Machine-learning estimates, not calculations

crystal, symmetry, system, functional, remark, result
fluorite CaF2, -, N at a F site beside Ag on the Ca site, ML-predicted HSE06, -, association energy for Ag_Ca(-1) + N_F(+1) → Ag_Ca–N_F(0) 1.53 eV
alpha-Al2O3, -, Si on O's site next to interstitial Cu, ML-HSE06, shallow levels aren't counted, ε(+3/+2) above the valence band maximum 2.53 eV
bulk 2H-WS2, -, P_S-V_S complex, ML-estimated HSE06, shallow levels aren't counted, transition level above valence band (-1/-2) 1.25 eV
β-Si3N4, -, O on N's site next to Zn on Si's site, ML-estimated HSE06, -, binding energy (positive if they attract) (Fermi level at the conduction band's bottom) -1.83 eV
β-Ga2O3, -, N_O-Se_O complex, ML-HSE06, shallow levels aren't counted, location of ε(+1/-1) above the valence band edge 2.54 eV
wurtzite ZnO, -, Cu_Zn-Se_O pair, ML-predicted HSE06, -, "energy lowering upon pairing, Cu_Zn(+1) + Se_O(+1) → Cu_Zn–Se_O(+2) 0.72 eV"
zinc-blende GaP, F-43m, nearest-neighbor pair of a Co_i interstitial and arsenic on the phosphorus site, ML-predicted HSE06, -, charge-conserving binding energy for As_P(0) + Co_i(0) → As_P–Co_i(0) 0.11 eV
monoclinic ZrO2, -, interstitially diffusing Cr in charge state +1, estimated HSE06, -, diffusion barrier 2.73 eV
wurtzite AlN, -, Ti on the Al sublattice directly beside one Ta atom in place of a host Al atom, estimated HSE06, -, binding energy for E_F pinned at the conduction band's bottom 0.69 eV
4H-SiC, P63mc, Cr_Si substitution beside Al on the Si site, ML-predicted HSE06, -, pair binding energy for a Fermi level at mid-gap 0.07 eV
rhombohedral LaAlO3, -, Ca_La-Nb_La pair, ML-HSE06, -, binding energy for E_F pinned at mid-gap 0.39 eV
HfO2, Pca21, substitutional N on the O site next to a vacant O site, estimated HSE06, -, stabilization energy of the pair in N_O(+3) + v_O(+2) → N_O–v_O(+5) -0.38 eV